According to ML-DFT (r2SCAN), a crystalline Ti3AlN4 electrode on a-Al2O3 (remark: a learned potential made the glass; this method failed a lab check) has a WF_eff of 3.26 eV. At the ML-DFT (r2SCAN) level, NaZr6Ta3V6N12Te6 (P-62m) shows a rigidity modulus of 39.9 GPa. At the ML-DFT (r2SCAN) level, dilute-limit Nb incorporation in fcc Pt shows an enthalpy of solution from the pure element of -3.55 eV. According to ML-DFT (r2SCAN), monoclinic Hf2CaO5 (P21, no. 4) has a formation energy from the elements of -3.68 eV per atom.